Learned estimates of DFT results for possibly hypothetical materials

When the ZnCdSe (Zn content 81.25%)–In0.625Ga0.375As0.5625Sb0.4375 heterointerface, pseudomorphic on Zn0.25Mg0.75S(001) is calculated with ML-HSE06+SOC (remark: this method failed a lab check), the valence band discontinuity ΔEv (positive if higher in the first layer) is -1.63 eV. We ran ML-HSE06+SOC on ZnS0.3125Se0.5625Te0.125/InAs0.9375P0.0625 on ZnTe(001) (remark: this method failed a lab check) and found that its valence band discontinuity ΔEv (positive if higher in the first layer) is -0.42 eV.